Neural-network predictions for materials that may not exist:

Mg15InTe16 (P3221) by ML-DFT-r2SCAN -> predicted E_gap 0.43 eV
orthorhombic Li3AlIn2Te6 (lithium aluminum indium telluride) (Amm2, orthorhombic) by ML-r2SCAN+rVV10 -> predicted E_gap 1.59 eV
trigonal ScAg3Bi2Se6 (scandium silver bismuth selenide) (P31m, trigonal) by ML-DFT-r2SCAN -> predicted E_gap 1.05 eV
monoclinic Sb2Sn3O8 (C2/m, monoclinic) by ML-r2SCAN+rVV10 -> predicted E_gap 1.69 eV